Formula, Space group, Functional, Optical constant n at 589 nm
Bi3AlTe6, "Cmc2_1, No. 36", ML-r²SCAN+rVV10 shifted to the HSE06 gap, 4.60
NaHg2AlS4, "I-42m, No. 121", ML-r²SCAN shifted to the HSE06 gap, 2.58
CaPt2P3, "P2_1/c, No. 14", ML-r²SCAN shifted to the HSE06 gap, 3.88
Ra2Mn(BO3)2, "P-1, No. 2", ML-r²SCAN+U shifted to the HSE06 gap, 1.83
Ca3La2Ta2CdO12, "I4/m, No. 87", ML-r²SCAN shifted to the HSE06 gap, 2.07
C24H32N6MgO12, "P-1, No. 2", ML-r²SCAN+rVV10 shifted to the HSE06 gap, 1.76
Ca(OH)Cl, "P6_3mc, No. 186", ML-r²SCAN+rVV10 shifted to the HSE06 gap, 1.68
KCaBr3, "Pnma, No. 62", ML-r²SCAN+rVV10 shifted to the HSE06 gap, 1.74
Fr2KSb, "P6_3/mmc, No. 194", ML-r²SCAN+rVV10 shifted to the HSE06 gap, 2.60
Ra2RhNpO6, "Fm-3m, No. 225", ML-r²SCAN shifted to the HSE06 gap, 2.61
AsSe6ClF6, "P2/c, No. 13", ML-r²SCAN+rVV10 shifted to the HSE06 gap, 2.42
Fr2KScH6, "Fm-3m, No. 225", ML-r²SCAN shifted to the HSE06 gap, 1.87